# Properties predicted by machine learning for real and hypothetical materials

[ML-r²SCAN, quasi-harmonic to first order] Y6Ge2WO16 (P1, no. 1): average linear CTE at 300 K (r2SCAN) = 8 ×10⁻⁶ K⁻¹
[ML-r²SCAN, quasi-harmonic to first order] MnCoNi6 (P4/mmm, no. 123): average linear CTE at 300 K (r2SCAN) = 11 ×10⁻⁶ K⁻¹